Estimated by a model fitted to DFT

Ir3Si (001) (I4/mcm)/Sr2ZnN2 (001) (I4/mmm) junction by ML-r2SCAN+rVV10 (remark: this method failed a lab check: work of separation) -> work of separation 2.3 J/m²
P41212 TeO2(110) on P-421m BaTe3(100) by ML-r2SCAN+rVV10 -> work of separation 0.53 J/m²
Ti6Ge5 (010) (Ibam)/Au (111) (Fm-3m) junction by ML-r2SCAN+rVV10 -> work of separation 2.79 J/m²
TiRu (100) (Pm-3m)/Ag2SeO4 (001) (Fddd) junction by ML-r2SCAN+rVV10 (remark: this method failed a lab check: work of separation) -> work of separation 5.17 J/m²
Fm-3m Rb2SnCl6(100) on R-3m SrZrN2(10-14) by ML-r2SCAN+rVV10 -> work of separation 0.37 J/m²
Pnma Ru4Si3(001) on Fm-3m MgO(100) by ML-r2SCAN+rVV10 (remark: this method failed a lab check: work of separation) -> work of separation 0.92 J/m²
Lu2WO6 (100) (P2/c)/LaN (100) (Fm-3m) junction by ML-r2SCAN+rVV10 -> work of separation 1.47 J/m²
SiO2 (100) (P4_12_12)/Ba3P14 (010) (P2_1/c) junction by ML-r2SCAN+rVV10 -> work of separation 1.6 J/m²
VH2 (111) (Fm-3m)/Cr (111) (Im-3m) junction by ML-r2SCAN+rVV10 -> work of separation 3.24 J/m²
Pmmn Cu3Al(001) on R-3c GaF3(01-12) by ML-r2SCAN+rVV10 (remark: this method failed a lab check: work of separation) -> work of separation 0.63 J/m²
Nb (110)/CoSi2 (111) by ML-r2SCAN+rVV10 (remark: this method has passed no lab check, and failed one on pairs that react) -> work of separation 4.07 J/m²
Ta2C (01-11) (P-3m1)/SrMg (110) (Pm-3m) junction by ML-r2SCAN+rVV10 -> work of separation 1.91 J/m²
HfO2 (001) (P4_2/nmc)/KNiF3 (100) (Pm-3m) junction by ML-r2SCAN+rVV10 -> work of separation 1.04 J/m²
Pnma ThSe2(001) on Pnma MgB4(100) by ML-r2SCAN+rVV10 -> work of separation 1.45 J/m²
NbIr3 (100) (Pm-3m)/FeAl3Si2 (001) (Pbcn) junction by ML-r2SCAN+rVV10 -> work of separation 5.45 J/m²
Au (111) (Fm-3m)/LaZn (111) (Pm-3m) junction by ML-r2SCAN+rVV10 -> work of separation 2.71 J/m²
Ca (100) (Fm-3m)/CaZrO3 (001) (Pnma) junction by ML-r2SCAN+rVV10 (remark: this method failed a lab check: work of separation) -> work of separation 1.04 J/m²
Im-3m Mo(110) on Fm-3m AcH2(110) by ML-r2SCAN+rVV10 -> work of separation 1.67 J/m²
NbIr3 (110) (Pm-3m)/K2PdCl6 (110) (Fm-3m) junction by ML-r2SCAN+rVV10 (remark: this method failed a lab check: work of separation) -> work of separation 2.15 J/m²
CuScS2 (11-20) (P3m1)/Na3OCl (100) (Pm-3m) junction by ML-r2SCAN+rVV10 -> work of separation 1.83 J/m²
Pm-3m RuAl(110) on R-3m Tl2O(0001) by ML-r2SCAN+rVV10 (remark: this method failed a lab check: work of separation) -> work of separation 1.49 J/m²
K2O (111) (Fm-3m)/PbI2 (0001) (P6_3mc) [4H polytype] junction by ML-r2SCAN+rVV10 -> work of separation 0.3 J/m²
P42/mnm CrO2(101) on Pnnm CrB4(100) by ML-r2SCAN+rVV10 -> work of separation 3.45 J/m²
P4/mmm PdHg(101) on P63/mmc Re(0001) by ML-r2SCAN+rVV10 -> work of separation 3.19 J/m²